Machine-learning estimates, not calculations

[surrogate r²SCAN] 3C-silicon carbide, diffusion of silicon-site vanadium via silicon vacancies, 1+ charge state: migration barrier = 5.74 eV
[ML-predicted HSE] bixbyite scandia, diffusion of scandium-site molybdenum via scandium vacancies, neutral charge state: migration barrier = 3.25 eV
[ML-estimated r²SCAN] anatase titania, nickel interstitial migration, 3+ charge state: migration barrier = 0.82 eV
[surrogate HSE] β-silicon nitride, diffusion of nitrogen-site carbon via nitrogen vacancies, 2+ charge state: migration barrier = 4 eV
[surrogate r²SCAN] NiSi2 (Fm-3m), Ge migration by the vacancy mechanism, fluorite-type, on Si's site, paired with a vacancy of Si: migration barrier = 1.59 eV
[ML-estimated HSE] rhombohedral LAO, iron interstitial migration, neutral charge state: migration barrier = 1.31 eV
[ML-estimated HSE] monoclinic zirconium dioxide, vanadium interstitial migration, 2+ charge state: migration barrier = 2.7 eV
[estimated HSE] monoclinic hafnia, diffusion of oxygen-site phosphorus via oxygen vacancies, 3+ charge state: migration barrier = 2.47 eV
[ML-estimated HSE] zinc-blende boron nitride, diffusion of boron-site germanium via boron vacancies, 2- charge state: migration barrier = 3.63 eV
[ML-estimated HSE] Al2O3 (R-3c), C migration by the interstitial mechanism, corundum, charge 0: migration barrier = 2.59 eV
[ML-predicted r²SCAN] zircon-type ZrSiO4, indium interstitial migration, 1+ charge state: migration barrier = 0.17 eV
[ML-estimated r²SCAN] ZnO (P63mc), Cu migration by the interstitial mechanism, wurtzite, charge +2: migration barrier = 0.57 eV